Neural-network predictions (not first-principles results):

| Compound | Symmetry | Method | Maximum IR mode intensity [km/mol] |
|---|---|---|---|
| NaV4O9 | Pc | ML-r²SCAN | 2791 |
| orthorhombic TaGaO4 | Pnc2 | ML-r²SCAN | 1106 |
| orthorhombic GaAgSeS | I2_12_12_1 | ML-r²SCAN+rVV10 and r²SCAN | 233 |
| CaScAlS4 | Cmmm | ML-r²SCAN | 855 |
| triclinic La2CuS2O14Te2 | P-1 | ML-r²SCAN and HSE06 | 2578 |
| monoclinic Ca2NaFrBr6 | C2 | ML-r²SCAN+rVV10 and r²SCAN | 260 |
| triclinic Ga2O2NCl5 | P-1 | ML-r²SCAN+rVV10 and r²SCAN | 666 |
| monoclinic SnCoF5 | C2/c | ML-r²SCAN and HSE06 | 501 |